Rough figures, taken from calculations and perturbed at random.

The binding energy (positive if they attract) (between neutral defects) that approximate DFT-HSE06 assigns to substitutional arsenic on the nitrogen site paired with substitutional zinc on the gallium site in GaN (remark: As_N–Zn_Ga can rearrange into a lower defect) is 1.34 eV.
Entry for the junction between GaAs and AlAsSb (Sb content 25%) on GaAs(110): approximate HSE06 + spin-orbit coupling hole barrier from the first layer into the second = about 0.25 eV.
If you need the migration barrier (in all three dimensions) for the rhenium–vacancy pair moving on the titanium sublattice in C54 TiSi2 (remark: In r2SCAN the search met a form with two or more host atoms on other elements' sites, 1.6 eV under the path's top), approximate DFT-r2SCAN gives 5.32 eV.
Method: approximate DFT-r2SCAN; property: lowest energy found relative to the nearest pair (charge 0, 3.61 Å apart); structure: B on Si's site next to N on C's site in 4H-SiC (P63mc); value: about 0.6 eV.
The transition level below conduction band (+1/-1) for substitutional carbon on the silicon site paired with substitutional phosphorus on the silicon site in α-quartz SiO2 (remark: the host may rearrange around C_Si–P_Si(-1)), according to approximate DFT-HSE06, is 2.68 eV.
In this work, the segregation energy (from the interior of In0.5Ga0.5As) for B in place of Ga or In at the interface of In0.5Ga0.5As on InP(001) (1.43×10¹⁴ per cm²) at the approximate DFT-HSE06 level is about -0.05 eV.
The approximate DFT-HSE06 number for the binding energy (positive if they attract) (Li_Ga(+1) + Zn_Ga(-1) → Li_Ga–Zn_Ga(0)) of Li on Ga's site next to Zn on Ga's site in β-Ga2O3 (C2/m) is about 1.3 eV.
Applied to the junction between MgZnO (Mg content 37.5%) and MgZnO (Mg content 18.75%) on GaN(0001), approximate HSE06 + spin-orbit coupling gives the electron barrier from the first layer into the second as about -0.1 eV.
Using approximate DFT-r2SCAN, we find that the migration barrier (along [0 1 0]) for diffusion of interstitial indium in θ-Al2O3 (q=+1) is about 1.0 eV.
The table lists the approximate r²SCAN+rVV10 with HSE06 band edges conduction offset (film less substrate) for Cmcm KCuO2(010) on Fm-3m GeTe(100) as about 1.86 eV.
Entry for Y on Ti's site next to interstitial H in anatase TiO2 (I41/amd): approximate DFT-r2SCAN binding energy (positive if they attract) (Y_Ti(0) + H_i(+1) → Y_Ti–H_i(+1)) = about 0.6 eV.
This section concerns substitutional germanium on the gallium site paired with substitutional lithium on the gallium site in GaN, whose binding energy (positive if they attract) (Ge_Ga(+1) + Li_Ga(-2) → Ge_Ga–Li_Ga(-1)) in approximate DFT-r2SCAN is 0.8 eV.
In approximate r²SCAN (Ansatz, on a learned potential's structure, coarse mesh), the segregation energy per defect associated with a (100) twist grain boundary (Σ = 5) in copper with a monovacancy on the large-volume site is -0.84 eV.
